Hf3Rh2Ga4 (No. 12) by ML-r2SCAN meta-GGA => ΔHf -0.72 eV/atom
Nb6C5/AlSb (110) interface by ML-r2SCAN meta-GGA => interfacial energy σ 1.33 J m-2
CeO2 (110) (Fm-3m) covered by RuAl (110) (Pm-3m) by ML-r2SCAN+rVV10 with HSE06 band edges (remark: this method failed a lab check) => Schottky barrier height for electrons 0.73 eV
largely disordered ReW on top of a-Al2O3, with 4.5 O/nm² at the interface by ML-r2SCAN meta-GGA (remark: a learned potential made the glass) => unrelaxed work of adhesion 2.12 J m-2